Surrogate-model predictions for possibly hypothetical materials:

We ran an ML model of a calculation of effective masses (r2SCAN on HSE06's structure, without spin-orbit coupling) on NaGdTaNbO$_{7}$ [Imma, No. 74] and found that its mean hole effective mass m$_{h}$* is 2.04 m₀.

When Al migration by the vacancy mechanism in Sc4Al2O9 [P21/c] (charge: 2, path: the easiest) is calculated with ML-r2SCAN on a learned potential's paths, the migration energy is 1.87 eV.